Within an ML model of a learned potential, amorphous Si0.59La0.17Y0.14Ti0.1O1.71N0.09 is found to have a density of 3.6 g/cm³.